Machine-learning estimates, not calculations

{"formula": "ZrSiO4", "sg": "I41/amd", "case": "aluminum–lithium complex (Al_Zr–Li_i)", "xc": "ML-HSE06", "remark": "shallow levels aren't counted", "transition level above valence band (+1/0) [eV]": 0.44}
{"formula": "HfO2", "sg": "Pca21", "case": "niobium–silicon complex (Nb_Hf–Si_O)", "xc": "ML-predicted HSE06", "remark": "shallow levels aren't counted", "transition level above valence band (+3/+1) [eV]": 2.78}